{"formula": "La3Y6Mg9Ga7Ru2", "sg": "Immm, #71", "xc": "ML-r²SCAN", "formation energy [eV/atom]": -0.44}